ML-r2SCAN with HSE06 band edges predicts that TaSi2 on 3C-SiC(001) (remark: this method failed a lab check) has an electron injection barrier of 0.42 eV. ML-r2SCAN with HSE06 band edges predicts that Ru2B3/ZnO(000-1) (remark: this method failed a lab check) has an electron injection barrier of 0.04 eV.